Predictions of a model fitted to DFT for real and hypothetical materials (not first-principles results)

Q: What does ML-HSE06 hybrid DFT give for the (20-1) surface of SmMoO4Cl (space group C2/m) (from the bulk band edges) (remark: 4f levels left out)?
A: The ionisation energy is 9.0 eV.

Task: estimate the ML-HSE06 hybrid DFT result for a V₂P₄O₁₃(001) slab (space group P1̄) (from the bulk band edges).
Answer: ionisation energy 8.2 eV

Q: What does ML-HSE06 hybrid DFT give for a lithium zinc vanadate(112̄0) slab (space group R3) (from the bulk band edges)?
A: The ionisation energy is 9.1 eV.

Task: estimate the ML-r²SCAN+rVV10 result for a RbHgI₃(101) slab (space group P4/mmm) (from the bulk band edges).
Answer: ionisation energy 5.9 eV

Q: What does ML-r2SCAN meta-GGA give for the (110) surface plane of Sr₂BiO₂(AsO₄) (space group Cmc2₁) (from the bulk band edges)?
A: The ionisation energy is 5.1 eV.

Q: What does ML-HSE06 hybrid DFT give for an ordered Zn₀.₅Cd₀.₅Te(110) slab (space group Pmn2₁) (from the bulk band edges)?
A: The ionisation energy is 5.6 eV.

Q: What does ML-HSE06 hybrid DFT give for a strontium metaantimonate(0001) slab (space group P3̄1m) (from the bulk band edges)?
A: The ionisation energy is 6.0 eV.

Q: What does ML-HSE06 hybrid DFT give for the (131) surface of GaSbO4 (space group Cmmm) (from the bulk band edges)?
A: The ionisation energy is 8.7 eV.

Task: estimate the ML-HSE06 hybrid DFT result for the (112) surface of Ga2Ti2O7 (space group P21/c) (from the bulk band edges).
Answer: ionisation energy 8.8 eV

Task: estimate the ML-HSE06 hybrid DFT result for a Zn(O₂)F₂(101) slab (space group P2/c) (from the bulk band edges).
Answer: ionisation energy 8.7 eV

Task: estimate the ML-r²SCAN+U result for the (012) surface of MgAu2F8 (space group P21/c) (from the bulk band edges).
Answer: ionisation energy 9.7 eV

Q: What does ML-HSE06 hybrid DFT give for the (001) surface of Cs2Au2SnO4 (space group Fddd) (from the bulk band edges)?
A: The ionisation energy is 4.8 eV.

Q: What does ML-HSE06 hybrid DFT give for a PbInIO₆(101̄1) slab (space group P312) (from the bulk band edges)?
A: The ionisation energy is 6.9 eV.

Task: estimate the ML-r2SCAN meta-GGA result for a Bi₂ScCrO₆(010) slab (space group P2₁/c) (from the bulk band edges).
Answer: ionisation energy 5.2 eV

Task: estimate the ML-r²SCAN+rVV10 result for a Li₂TcO₂F₄(201̄) slab (space group C2/m) (from the bulk band edges).
Answer: ionisation energy 7.1 eV

Q: What does ML-HSE06 hybrid DFT give for a lanthanum ferrite(001) slab (space group Pnma) (from the bulk band edges)?
A: The ionisation energy is 6.3 eV.